Calculated results with some random noise added

approximate HSE06 gives N on the O sublattice and Mg at a site normally held by Hf on neighbouring sites in monoclinic HfO2 (remark: the host may rearrange around N_O(+3)) a fixed-charge binding energy for Mg_Hf(-2) + N_O(+3) → Mg_Hf–N_O(+1) of 2.78 eV.
approximate HSE06 predicts that Hf substituting for Ga next to an extra, interstitial O atom in β-Ga2O3 has a transition level above valence band (+2/+1) of 0.88 eV.
approximate HSE06 gives the Sc_Si-Si_C pair in 4H-SiC a E(+1/0) − E_VBM of 0.89 eV.